# Properties predicted by machine learning for real and hypothetical materials

The point defect O$_{N}$ in lithium calcium vanadium nitride Li$_3$CaVN$_3$ [R$\bar{3}$, no. 148] (at the allowed chemical potentials that minimize its formation energy) was studied in ML-r2SCAN with HSE06 band edges (remark: further charges may be stable), where its formation energy with the Fermi level at midgap equals 0.86 eV.